Calculated results with some random noise added

When the nearest-neighbour pair of Mn on the Ga sublattice and substitutional P on the N site in wurtzite GaN is calculated with approximate HSE06, the binding energy (positive if they attract) (Mn_Ga(+2) + P_N(0) → Mn_Ga–P_N(+2)) is 0.51 eV.

We ran approximate HSE06 on a F atom occupying a S site next to O on the S site in 2H-MoS2 and found that its pair binding energy (F_S(-1) + O_S(0) → F_S–O_S(-1)) is 0.31 eV.

When the 1NN complex of the Ga_Si substitutional defect with Be at a site normally held by Si in 4H-SiC in P63mc is calculated with approximate HSE06, the fixed-charge binding energy (q = -3) is -0.73 eV.

When Al substituting for Hf immediately neighbouring La occupying one Hf site in HfZrO4 in Pc (an ordered alloy) is calculated with approximate HSE06, the binding energy when E_F lies at mid-gap is -0.06 eV.

We ran approximate HSE06 on a nearest-neighbor pair of Li replacing a Zn atom and Al substituting for Ga in crystalline InGaZnO4, with Ga and Zn ordered in rows and found that its binding energy associated with Al_Ga(0) + Li_Zn(-1) → Al_Ga–Li_Zn(-1) is -0.2 eV.

We ran approximate HSE06 on an O atom at an interstitial site beside interstitial H in A-type La2O3 (remark: the host may rearrange around H_i–O_i(-3); H_i–O_i(-3) may not be converged) and found that its stabilization energy of the pair in H_i(-1) + O_i(-2) → H_i–O_i(-3) is 0.03 eV.

When Mg on the Hf sublattice as a nearest neighbour of the O monovacancy in monoclinic HfO2 is calculated with approximate HSE06, the association energy for Mg_Hf(-2) + v_O(+1) → Mg_Hf–v_O(-1) is 1.14 eV.

When a nearest-neighbor pair of a P atom occupying a Ge site and N at an O site in quartz-type GeO2 is calculated with approximate HSE06, the binding energy (positive if they attract) (N_O(0) + P_Ge(+1) → N_O–P_Ge(+1)) is -0.13 eV.

We ran approximate HSE06 on substitutional Re on the W site next to one C atom in place of a host S atom in bulk 2H-WS2 (remark: the donor level of Re_W is probably too deep) and found that its fixed-charge binding energy (q = -1) is 0.82 eV.

We ran approximate HSE06 on the 1NN complex of a single P vacancy with a single Sn atom replacing In in zinc-blende InP in F-43m and found that its binding energy for E_F pinned at the conduction band's bottom is 1.02 eV.

When Nb on W's site next to P on Se's site in bulk 2H-WSe2 is calculated with approximate HSE06, the binding energy associated with Nb_W(-1) + P_Se(-1) → Nb_W–P_Se(-2) is -0.48 eV.

When the Ge_Al-Zn_Al pair in α-Al2O3 is calculated with approximate HSE06, the binding energy (positive if they attract) (Ge_Al(+1) + Zn_Al(+1) → Ge_Al–Zn_Al(+2)) is -0.7 eV.

When a complex of one Zn atom in place of a host Sn atom and H at an interstitial site at nearest-neighbour separation in rutile SnO2 is calculated with approximate HSE06, the neutral binding energy is 3.34 eV.

When Se occupying one Si site directly beside an empty Si lattice site in silicon is calculated with approximate HSE06, the energy released by the reaction Se_Si(+1) + v_Si(-1) → Se_Si–v_Si(0) is 2.81 eV.

When Cl at a site normally held by O paired with the H_i defect at nearest-neighbour distance in monoclinic ZrO2 in P21/c is calculated with approximate HSE06, the binding energy (positive if they attract) (Cl_O(0) + H_i(-1) → Cl_O–H_i(-1)) is 0.41 eV.

We ran approximate HSE06 on Mg on Cu's site next to interstitial H in cuprite Cu2O (remark: the host may rearrange around Mg_Cu–H_i(0); the host may rearrange around H_i(-1)) and found that its binding energy of the 0 complex is 2.19 eV.